# A fitted model's guesses for possibly hypothetical materials (not calculations)

Y3ScSi3 in Cmcm by ML-r2SCAN meta-GGA -> Drude plasma energy ħΩ_p 2.05 eV